Rough figures, taken from calculations and perturbed at random.

The table lists the approximate DFT-r2SCAN top of the highest hop in which the guest moves for Si migration by the vacancy mechanism in Ge (Fd-3m, diamond-cubic, on Ge's site, paired with a vacancy of Ge, charge -2, unpaired electrons: 2) (remark: The lowest form has the vacancy as far from the guest as the definition allows, so they may repel, and be kept together only by the definition; At the lowest form or the saddle a carrier is only weakly bound, and spreads over much of the supercell; If the spin changes on the way, to 0 unpaired electrons, the barrier in r2SCAN could be as low as 0.39 eV; If the spin changes on the way, to 0 unpaired electrons, the barrier in HSE06 could be as low as 0.41 eV) as 0.70 eV.
According to approximate HSE06 with spin–orbit coupling, the hole barrier from the first layer into the second for the interface of GaSb with In0.9375Al0.0625As, coherently strained to (001)-oriented InAs equals about 0.36 eV.
Here the metastable transition level below conduction band (+1/0) for the oxygen-hydrogen pair (O_i–H_i) in hexagonal lanthanum oxide is given by approximate DFT-HSE06 as 3.11 eV.
Within the approximate r2SCAN+rVV10 with HSE06 band edges approximation, the conduction offset (film less substrate) for P-3m1 Ge2Sb2Te5(0001) on R-3c Ga2O3(0001) takes the value about -1.95 eV.
The approximate DFT-HSE06 result for the energy relative to the main interface site (in place of As, in the second atomic layer of GaAs) of bismuth substituted for arsenic at the interface of Al0.25Ga0.75As grown on GaAs(001) (1.56×10¹⁴ per cm²) is 0.07 eV.
With exchange and correlation described by approximate r2SCAN (VASP, relaxed, force limit: 0.01), the shift of the electron barrier for a-Ti0.50Si0.50/Si contact sample #23 with Si-site Sn in the film (site #3, neighbors 5 × Ti, 2 × Si) is 0.0 eV.
As for Te in place of As at the interface of AlAs on GaAs(001) (1.56×10¹⁴ per cm²), the segregation energy (from the interior of AlAs) with approximate DFT-r2SCAN comes out at about -0.07 eV.
The approximate r2SCAN+rVV10 prediction for the unrelaxed work of separation of 1L-PtSe2 supported on Zn(0001) is about 1.1 J/m².
According to approximate DFT-r2SCAN, the transition level above valence band (-1/-3) for the hydrogen-strontium pair (H_i–Sr_Hf) in ordered Hf0.5Zr0.5O2 (Pc, #7, an ordered alloy) equals 2.92 eV.
Result for Si on Sc's site next to interstitial H in cubic Sc2O3 (Ia-3), approximate DFT-r2SCAN level, transition level above valence band (0/-2): 4.51 eV.
